Estimated by a model fitted to DFT

Calculations on substitutional S on the O site paired with Sr occupying one Zn site at nearest-neighbour distance in wurtzite ZnO [P63mc] with ML-predicted HSE06 yield a complex binding energy for total charge +2 of 0.34 eV.
With ML-predicted HSE06, we obtain for substitutional calcium on the gallium sublattice next to a germanium atom occupying a gallium site in wurtzite GaN [P63mc] a complex binding energy for total charge +1 of 0.25 eV.
Calculations on Ag_i carrying total charge +2 in InGaAs2 (ordered zinc-blende) with ML-predicted r2SCAN yield a diffusion barrier of 0.48 eV.
Calculations on Zn replacing a Ga atom next to an extra, interstitial O atom in InGaZnO4 [P2/m] (an ordered alloy) with ML-estimated HSE06 (remark: shallow levels aren't counted) yield a transition level above valence band (0/-1) of 1.4 eV.
With ML-estimated HSE06, we obtain for the nearest-neighbour configuration of Na at a site normally held by Si and a single Al atom replacing Si in α-quartz SiO2 (remark: shallow levels aren't counted) a transition level above valence band (-2/-3) of 4.38 eV.
Calculations on the nearest-neighbour pair of the Mn interstitial and Ca at a site normally held by Al in wurtzite AlN with ML-HSE06 yield an energy gain upon Ca_Al(-1) + Mn_i(+2) → Ca_Al–Mn_i(+1) of 1.58 eV.
With ML-predicted HSE06, we obtain for Ag on Si's site next to interstitial Cl in silicon (remark: shallow levels aren't counted) a thermodynamic 0/-1 level above the valence band of 0.9 eV.
Calculations on the Ni_Zn–V_Zn complex in charge state 0 in zinc-blende ZnSe with ML-r2SCAN yield an energy barrier for diffusion (excluding formation) of 1.55 eV.
Calculations on B at a site normally held by Al paired with the Ti_Al substitutional defect at nearest-neighbour distance in θ-Al2O3 [C2/m] with estimated HSE06 yield a binding energy, neutral complex from neutral partners of 0.22 eV.
With estimated HSE06, we obtain for Be at an interstitial site directly beside the Zn_Cu substitutional defect in cuprite Cu2O a pair binding energy at total charge +1 of 0.68 eV.
With ML-estimated HSE06, we obtain for one Na atom in place of a host In atom immediately neighbouring the F interstitial in bixbyite In2O3 (remark: shallow levels aren't counted) a thermodynamic charge transition level (-2/-3) from the valence band of 2.06 eV.
With surrogate r2SCAN, we obtain for the -2 state of substitutional Hf on the Zn sublattice diffusing with a Zn vacancy in ZnS (zinc-blende) a migration enthalpy of 1.62 eV.
With surrogate HSE06, we obtain for a complex of substitutional Ga on the Zr sublattice and Li replacing a Zr atom in monoclinic ZrO2 a binding energy of the -1 complex of 0.91 eV.
Calculations on a single O vacancy and substitutional C on the O site on neighbouring sites in wurtzite BeO with estimated HSE06 (remark: shallow levels aren't counted) yield a ε(-2/-4) − E_V of 9.2 eV.
With estimated HSE06, we obtain for the Ge_B-Si_B complex in h-BN [P63/mmc] a binding energy with pair and constituents neutral of 1.41 eV.
Calculations on Fe on La's site next to Li on Al's site in rhombohedral LaAlO3 with ML-estimated HSE06 (remark: shallow levels aren't counted) yield a +1/0 level, VBM-referenced of 0.62 eV.
Calculations on a complex of a single In atom replacing Hf and one P atom in place of a host Zr atom at nearest-neighbour separation in Hf0.5Zr0.5O2 in hafnia's polar orthorhombic form, with Hf and Zr in alternate (001) planes with ML-predicted HSE06 (remark: shallow levels aren't counted) yield a ε(0/-2) − E_V of 4.48 eV.
With ML-r2SCAN, we obtain for interstitial Co in the 0 charge state in SiC [F-43m] (3C) a kinetic barrier to long-range diffusion of 1.61 eV.
With ML-estimated r2SCAN, we obtain for Si-site H with an adjacent Si vacancy in NiSi2 [Fm-3m] (fluorite-type) a kinetic barrier to long-range diffusion of 1.46 eV.
With ML-estimated r2SCAN, we obtain for interstitial O carrying total charge +2 in Si3N4 (β-phase) a long-range migration barrier of 1.23 eV.
Calculations on the nearest-neighbour configuration of the Fe interstitial and Mg substituting for Hf in polar orthorhombic HfO2 with estimated HSE06 yield an association energy for Mg_Hf(-2) + Fe_i(+2) → Mg_Hf–Fe_i(0) of 1.56 eV.
Calculations on a nearest-neighbor pair of a H interstitial and Te in place of one O atom in zircon-type ZrSiO4 with estimated HSE06 yield a pair binding energy for a Fermi level at mid-gap of 0.43 eV.
With estimated HSE06, we obtain for an yttrium atom occupying a gallium site paired with a hydrogen interstitial in zinc-blende GaAs a stabilization energy of the pair in Y_Ga(0) + H_i(+1) → Y_Ga–H_i(+1) of 0.3 eV.
Calculations on a gallium atom occupying a boron site paired with a nitrogen interstitial in zinc-blende BAs with estimated HSE06 (remark: shallow levels aren't counted) yield a 0/-1 level relative to the VBM of 0.73 eV.
Calculations on the In_W-Nb_W complex in 2H-WS2 [P63/mmc] with surrogate HSE06 yield a binding energy (positive if they attract) (In_W(-2) + Nb_W(-1) → In_W–Nb_W(-3)) of -1.06 eV.
Calculations on the N_i defect paired with Ti substituting for Mg at nearest-neighbour distance in rock-salt MgO with estimated HSE06 (remark: shallow levels aren't counted) yield a transition level for +1/0 relative to the VBM of 3.58 eV.
With ML-predicted HSE06, we obtain for an extra, interstitial H atom paired with a Li interstitial in zinc-blende SiGe [F-43m] (an ordered alloy) (remark: shallow levels aren't counted) a ε(+2/0) − E_V of 0 eV.
With estimated HSE06, we obtain for S on O's site next to Zr on Sc's site in bixbyite Sc2O3 an energy released by the reaction S_O(0) + Zr_Sc(-1) → S_O–Zr_Sc(-1) of 0.58 eV.
Calculations on the Zn_Ga substitutional defect next to one Ba atom in place of a host Ga atom in monoclinic Ga2O3 with ML-predicted HSE06 (remark: shallow levels aren't counted) yield a thermodynamic +1/0 level above the valence band of 0.78 eV.
With ML-HSE06, we obtain for Ca replacing an Y atom next to In at an Y site in cubic Y2O3 [Ia-3] (remark: shallow levels aren't counted) a transition level above valence band (+1/0) of 0.52 eV.
With surrogate HSE06, we obtain for the Ge_C-Re_C pair in cubic diamond (C) a binding energy when E_F lies at the conduction band's bottom of 0.01 eV.
Calculations on the C_Ca-V_Ca complex in cubic CaF2 with ML-HSE06 (remark: shallow levels aren't counted) yield a +2/+1 ionization level above the VBM of 0.99 eV.